# Values estimated by a neural network for materials that may not exist

Cu2Ti (Imma), Cu/Ti site exchange, charge: 0; ML-r2SCAN meta-GGA; site-exchange energy for two neighboring atoms 1.26 eV
TaPt (Pnna), Pt and Ta on each other's sites, charge: 0; ML-r2SCAN meta-GGA; site-exchange energy for two neighboring atoms 2.18 eV
O12Pb4SnTi3 (I4mm), Ti/Sn site exchange, charge: 0; ML-r2SCAN meta-GGA; site-exchange energy for two neighboring atoms -0.08 eV
Au8Ir4Pr (I4/mmm), Au/Ir site exchange, charge: 0; ML-r2SCAN meta-GGA; site-exchange energy for two neighboring atoms 0.02 eV
O2Te4Ti3Zr3 (P3), Ti/Zr site exchange, charge: 0; ML-r2SCAN meta-GGA; site-exchange energy for two neighboring atoms 0.36 eV
iron diphosphide (I4/mcm), Fe/P site exchange, charge: 0; ML-r2SCAN meta-GGA; site-exchange energy for two neighboring atoms 3.90 eV
AuPt (P-3m1), Au/Pt site exchange, charge: 0; ML-r2SCAN meta-GGA; site-exchange energy for two neighboring atoms 0.14 eV
CaCr3Pt (I4mm), Pt/Cr site exchange, charge: 0; ML-r2SCAN meta-GGA; site-exchange energy for two neighboring atoms 0.73 eV
CaCdF6Tl2 (P4/mmm), Cd/Tl site exchange, charge: 0; ML-r2SCAN meta-GGA; site-exchange energy for two neighboring atoms 1.75 eV
O9Pt2Sr5 (P321), Sr/Pt site exchange, charge: 0; ML-r2SCAN meta-GGA; site-exchange energy for two neighboring atoms 3.32 eV
As2Cu3O8 (P-1), Cu/As site exchange, charge: 0; ML-r2SCAN meta-GGA; site-exchange energy for two neighboring atoms 3.44 eV
C2H4AgN3S2 (P21/c), S and H on each other's sites, charge: 0; ML-r2SCAN meta-GGA; site-exchange energy for two neighboring atoms 1.92 eV